These notes report only estimates from a machine-learned model of what the named methods would give, not calculations or measurements. Some random noise has been added.

Estimated HSE06 puts the association energy (positive if bound) for neutral pair from neutral constituents for the P_Ge–La_Si complex in zincblende Si₀.₅Ge₀.₅ (ordered alloy phase) at about 2.45 eV.
Density functional theory with estimated HSE06 puts the Eb (neutral pair from neutral constituents, energy cost of separating the pair) for a pair made of a phosphorus substitutional and interstitial cobalt (P_{Si}–Coᵢ) in silicon (Si) at 0.6 eV.
Question: For a substitutional H dopant neighboring the C interstitial in α-Ge, what is the binding energy (positive if they attract) (between neutral defects) in estimated HSE06? Answer: 3.2 eV.
Within estimated HSE06, the binding energy of the complex for neutral defects (positive means attraction) for the Re(Si)–Pd(i) complex in zinc-blende SiGe (chemically ordered alloy) comes to 1.4 eV.
If estimated HSE06 is used for the Ti_i defect attached to a monovacancy with four P substituted in its first shell in diamond-cubic Ge (Fd-3m, No. 227), the resulting attachment energy (one extra neutral interstitial joining a neutral cluster, positive if bound) is 2.89 eV.
The estimated HSE06 number for the binding energy of the complex for neutral pair from neutral constituents (> 0 is attractive) of the Si_Ge-Hf_Ge associate in Ge is about -0.1 eV.
Using estimated HSE06, we find that the binding energy (positive if they attract) (between neutral defects) for the Ru$_{Ge}$-B$_{i}$ complex in zinc-blende Si$_{0.5}$Ge$_{0.5}$ (alloy with ordered site occupancy) is 2.0 eV.
At the estimated HSE06 level, the binding energy (positive if they attract) (between neutral defects) for Al on Ge's site next to interstitial S in zinc-blende SiGe (F-43m, an ordered alloy) is 0.9 eV.
Turning to a substitutional Cl atom neighboring a vanadium interstitial defect in diamond-cubic Ge, the estimated HSE06 association energy (neutral pair from neutral constituents, isolated defects minus complex) amounts to 2.50 eV.
The estimated HSE06 number for the trapping energy (energy released when the neutral cluster binds one more neutral interstitial) of the defect in diamond cubic Si made by adding N at an interstitial site to the Bi4V cluster is about 0.48 eV.
The estimated HSE06 result for the complex binding energy (neutral defects, energy released on pairing) of Sb on Si's site next to Zn on Si's site in diamond cubic Si (Fd-3m) is 1.44 eV.
Within estimated HSE06, the binding energy of the complex for neutral defects (positive = bound) for the Sn_Ge–Mnᵢ pair in zinc-blende SiGe (ordered alloy) comes to 0.61 eV.
The binding energy (positive if they attract) (between neutral defects) obtained with estimated HSE06 for a niobium–zirconium defect pair (Nbᵢ–Zrᵢ) in diamond-cubic germanium is 1.5 eV.
For Al on Ge's site next to interstitial Co in zinc-blende SiGe (F-43m, an ordered alloy), the binding energy Eb (neutral pair from neutral constituents, positive = bound) at the estimated HSE06 level of theory is 1.1 eV.
